Machine-learning estimates, not calculations

alpha-quartz SiO₂ in P3₂21, #154, Re_Si–Cuᵢ pair
functional: ML-estimated HSE06
pairing energy for (Re_Si-Cuᵢ)• formed from Re_Si× + Cuᵢ• (positive if bound): 0.72 eV

beta-Ga₂O₃ in C2/m, #12, Coᵢ–Hᵢ pair
functional: ML-HSE06
pairing energy for (Coᵢ-Hᵢ)× formed from Coᵢ• + Hᵢ• + 2 e⁻ (positive if bound): -0.01 eV

Hf1 O4 Zr1 in Pc, #7, Ga_O–Hᵢ pair, compositionally ordered alloy
functional: ML-estimated HSE06
pairing energy for E_F = E_v + E_g/2 (positive if bound): 0.34 eV

HfO2 in Pca21, Lu on Hf's site next to O on Hf's site
functional: ML-HSE06
pairing energy for neutral defects (positive if bound): 1.46 eV

baddeleyite (ZrO₂), I_O–Fᵢ pair
functional: ML-predicted HSE06
pairing energy for neutral defects (positive if bound): 4.38 eV

CuAu-I ordered InGaAs₂, Hf_In–W_In pair, compositionally ordered alloy
functional: ML-predicted HSE06
pairing energy for p-type limit, E_F = E_v (positive if bound): -0.57 eV

rutile GeO2 in P42/mnm, Ti on Ge's site next to a vacancy of Ge
functional: ML-predicted HSE06
pairing energy for (Ti_Ge-v_Ge)× formed from Ti_Ge× + v_Ge× (positive if bound): 0.37 eV

4H-SiC in P63mc, Cr on Si's site next to Sn on C's site
functional: surrogate HSE06
pairing energy for E_F = E_v + E_g/2 (positive if bound): 0.71 eV

h-BN, C_N–Sc_B pair
functional: ML-estimated HSE06
pairing energy for (C_N-Sc_B)× formed from C_N× + Sc_B× (positive if bound): 0.22 eV

bixbyite In₂O₃ in Ia-3, #206, Cd_In–Liᵢ pair
functional: ML-predicted HSE06
pairing energy for (Cd_In-Liᵢ)× formed from Cd_In′ + Liᵢ• (positive if bound): 0.63 eV

Ge, Liᵢ–Nᵢ pair
functional: estimated HSE06
pairing energy for (Liᵢ-Nᵢ)× formed from Liᵢ• + Nᵢ′ (positive if bound): 1.05 eV

diamond cubic Si in Fd-3m, Pd on Si's site next to interstitial Co
functional: ML-HSE06
pairing energy for (Pd_Si-Coᵢ)′ formed from Pd_Si′ + Coᵢ× (positive if bound): 1.17 eV

theta-Al₂O₃, Sb_Al–Liᵢ pair
functional: estimated HSE06
pairing energy for (Sb_Al-Liᵢ)• formed from Sb_Al× + Liᵢ• (positive if bound): 0.28 eV

InGaZnO4 in P2/m, Mg on Ga's site next to interstitial Ga, an ordered alloy
functional: ML-estimated HSE06
pairing energy for (Mg_Ga-Gaᵢ)•• formed from Mg_Ga′ + Gaᵢ••• (positive if bound): 2.14 eV

Al1 N1, Zr_Al–Niᵢ pair
functional: estimated HSE06
pairing energy for (Zr_Al-Niᵢ)′ formed from Zr_Al′ + Niᵢ× (positive if bound): 0.93 eV

wurtzite GaN in P63mc, C on Ga's site next to Ca on Ga's site
functional: ML-HSE06
pairing energy for n-type limit, E_F = E_c (positive if bound): 1.17 eV